Properties predicted by machine learning for real and hypothetical materials (not calculations).

We ran ML-DFT (r2SCAN) on the (10-2) surface of SbVO2(SeO4)·H2O (space group P21/c) and found that its surface energy is 0.22 J/m2.